Q: What does ML-r2SCAN+rVV10 give for the (10-10) surface of BaSr9Ca4Bi2Te11 (P63)?
A: The VBM depth below vacuum is 3.91 eV.